Properties predicted by machine learning for materials that may not exist (not simulated directly):

crystal & symmetry & system & functional & remark & result \\
\hline
Rb$_{4}$TeSe$_{3}$ & Pmn2$_{1}$, No. 31 & interstitial H atom & an ML model of the study of a defect (r2SCAN+rVV10, against HSE06's band edges) & further charges may be stable & E$_{form}$ (mid-gap Fermi level, growth conditions favoring the defect) 1.0 eV \\
Be$_{2}$SnSiAs$_{4}$ & I-4, No. 82 & In at the Sn position, in the growth environment that most promotes this defect & ML-r2SCAN with HSE06 band edges & further charges may be stable & E$_{form}$ (E$_{F}$ at midgap) 0.0 eV \\
PoO$_{2}$ & Fm-3m, No. 225 & Zr at the Po position, in the growth environment that most promotes this defect & ML-r2SCAN with HSE06 band edges & further charges may be stable & E$_{form}$ (E$_{F}$ at midgap) 0.3 eV \\
Sr$_{6}$Y$_{2}$Al$_{4}$O$_{15}$ & C2, No. 5 & As at the Y position, in the growth environment that most promotes this defect & ML-r2SCAN with HSE06 band edges & further charges may be stable & E$_{form}$ (E$_{F}$ at midgap) 1.4 eV \\
Ba$_{2}$BiIrO$_{6}$ & P-1, No. 2 & Ga at the O position, in the growth environment that most promotes this defect & ML-r2SCAN with HSE06 band edges & further charges may be stable & E$_{form}$ (E$_{F}$ at midgap) 4.4 eV \\
Mg$_{2}$SiO$_{4}$ & Pnma, No. 62 & Sc at the Mg position, in the growth environment that most promotes this defect & ML-r2SCAN with HSE06 band edges & further charges may be stable & E$_{form}$ (E$_{F}$ at midgap) -0.5 eV \\
Sr$_{2}$ZnO$_{3}$ & Pnma, No. 62 & Li at the Sr position, in the growth environment that most promotes this defect & ML-r2SCAN with HSE06 band edges & further charges may be stable & E$_{form}$ (E$_{F}$ at midgap) 0.4 eV \\
Ba$_{2}$Zr$_{7}$O$_{16}$ & R-3, No. 148 & Al at the Zr position, in the growth environment that most promotes this defect & ML-r2SCAN with HSE06 band edges & further charges may be stable & E$_{form}$ (E$_{F}$ at midgap) 0.9 eV \\
Th$_{3}$Ga$_{2}$Ni$_{3}$S$_{8}$ & P2$_{1}$/c, No. 14 & antisite Th on the S sublattice, in the growth environment that most promotes this defect & ML-r2SCAN+rVV10 with HSE06 band edges & further charges may be stable & E$_{form}$ (E$_{F}$ at midgap) 4.5 eV \\
Sr$_{6}$ZrO$_{8}$ & Fm-3m, No. 225 & H at the O position, in the growth environment that most promotes this defect & ML-r2SCAN with HSE06 band edges & further charges may be stable & E$_{form}$ (E$_{F}$ at midgap) 0.0 eV \\
Mg$_{5}$CdO$_{6}$ & C2/m, No. 12 & Li at the Cd position, in the growth environment that most promotes this defect & ML-r2SCAN with HSE06 band edges & further charges may be stable & E$_{form}$ (E$_{F}$ at midgap) -1.0 eV \\
BaTa$_{6}$O$_{16}$ & Amm2, No. 38 & K at the Ba position & an ML model of the study of a defect (r2SCAN, against HSE06's band edges, with one trapped carrier's self-interaction removed) & further charges may be stable & E$_{form}$ (mid-gap Fermi level, growth conditions favoring the defect) -0.1 eV \\